Learned estimates of DFT results (not first-principles results).

[ML-r2SCAN] (010)-oriented TiPdPt4 surface in No. 65: surface energy γ = 1.7 J m⁻²
[ML-r2SCAN+rVV10] Fe4GeO8 in No. 186: isotropic average of the lattice thermal conductivity tensor at 300 K without isotopic disorder (phonon Boltzmann equation, r2SCAN meta-GGA) = 10 W/m·K
[ML-r2SCAN] CdTi on amorphous HfSiO4 (remark: a learned potential made the glass): unrelaxed Wad = 0.9 J m⁻²
[ML-r2SCAN+rVV10 with HSE06 band edges] LaSeF (10-10) [P6_3/mmc]/SnO2 (101) [P4_2/mnm] stack: valence-band edge of LaSeF above that of SnO2 = 2.1 eV
[ML-r2SCAN] interface between Nb3Pt and BAs (001): interface energy = 1.1 J m⁻²
[ML-r2SCAN] Ga2BiAs5O15 in No. 173 (remark: without LO-TO splitting): top zone-centre optical mode = 931 cm-1
[ML-r2SCAN with HSE06's shift] melt-quenched amorphous GaGeSeS (atomic ratio Ga:Ge:Se:S = 12:13:26:49) (remark: a learned potential made the glass; this method failed a lab check): predicted optical band gap Eg from the Tauc plot = 1.9 eV
[ML-r2SCAN with HSE06 band edges] interface between SnP3 and AlN (0001) (remark: this method failed a lab check): Schottky barrier height for electrons = 2.1 eV
[ML-r2SCAN] DyPtIn2 in No. 63: ωp = 4.0 eV
[ML-r2SCAN] Hf3Y on amorphous Al2O3 (remark: a learned potential made the glass): unrelaxed Wad = 3.7 J m⁻²
[ML-r2SCAN] a-CoFeNb (atomic ratio Co:Fe:Nb = 71:19:10) (remark: a learned potential made the glass): energy of formation ΔEf = 0.1 eV per atom
[ML-r2SCAN] KAsPdF8 in No. 7: predicted band gap = 2.2 eV